Approximate values: calculated results with some random noise added.

Property: migration barrier (in all three dimensions); system: H(i) migration in zinc-blende GaSb (1+ charge state); approximate HSE06 value: about 0.09 eV.
Result for Co-doped Al at 850 K, approximate r²SCAN level, segregation energy at the deepest site: about -0.91 eV.
At the approximate PBE0 level, the binding energy (positive if they attract) (N_O(0) + N_O(+2) → N_O–N_O(+2)) for a N(O)-N(O) pair in monoclinic ZnGaInO4 (P2/m, no. 10, ordered alloy) (remark: the host may rearrange around N_O(+2)) is 2.69 eV.
For Ti3Ir on Si(111) (remark: this method failed its lab check), approximate r²SCAN with HSE06 band edges gives the hole barrier as 1.0 eV.
At the approximate HSE06 level, the shift of the band offsets (In0.5Al0.5As less InP) for Al- or In-site B at the In0.5Al0.5As-on-InP(001) interface (1.43·10¹⁴ at./cm²) is 0.0 eV.
The table lists the approximate HSE06 segregation energy (from the interior of In0.5Ga0.5P) for substitutional Te on the P site at the In0.5Al0.5P/In0.5Ga0.5P(001) interface (1.55·10¹⁴ at./cm²) as 0.00 eV.
For the hole barrier from the first layer into the second of an InAsP (18.75% P)/InAs heterostructure (substrate: GaSb(001)), approximate HSE06 + spin-orbit coupling yields about 0.1 eV.
Within the approximate HSE06 + spin-orbit coupling approximation, the shift of the electron barrier for Sb for Si in plane 1 (site 3, with 4 Ti and 3 Si as neighbours) at a contact of amorphous Ti0.62Si0.38 on Si, sample 2 takes the value -0.18 eV.
For a system consisting of a vertical PtSTe/HfSSe heterostructure of monolayers (remark: this method failed a lab check: barrier for holes), the approximate r²SCAN+rVV10 with HSE06 band edges hole barrier from the lower sheet into the upper is -0.76 eV.
Within approximate HSE06 + spin-orbit coupling, the electron barrier from the first layer into the second for an In0.375Ga0.625As0.75P0.25/InAlAs (75% In) heterostructure (substrate: InP(001)) comes to 0.0 eV.
We report the approximate HSE06 transition level above valence band (-1/-2) for an Y(Ca)-La(Ca) pair in alpha-CaF2 (remark: the host may rearrange around La_Ca–Y_Ca(-1); the host may rearrange around La_Ca–Y_Ca(-2); at or just beyond a band edge in HSE06) as 9.3 eV.
Next is a v(N)-O(N) pair in 2H-AlN (remark: O_N–v_N(+4) may not be converged), where approximate HSE06 puts the metastable transition level above valence band (+4/+3) at about 0.5 eV.
The approximate PBE0 value of the transition level above valence band (+3/+2) for N(O) in alpha-Al2O3 (R-3c, no. 167) is about 1.06 eV.
Evaluating the partition energy (inside In0.5Al0.5P less inside In0.5Ga0.5P) for substitutional O on the P site at the In0.5Al0.5P/In0.5Ga0.5P(001) interface (1.55·10¹⁴ at./cm²) with approximate HSE06 gives -1.0 eV.
